Calculated results with some random noise added

Compound & Space group & System & Functional & Remark & Result \\
\hline
cubic Sc2O3 & Ia-3 & Al on Sc's site next to a vacancy of Sc & approximate hybrid DFT (HSE06) & the host may rearrange around Al_Sc–v_Sc(+2); the host may rearrange around Al_Sc–v_Sc(+1) & E(2+/+) - E$_{VBM}$ 0.79 eV \\
monoclinic HfO2 & P21/c & Ca on Hf's site next to interstitial Li & approximate hybrid DFT (HSE06) & at or just beyond a band edge in HSE06 & E(-/2-) - E$_{VBM}$ 5.94 eV \\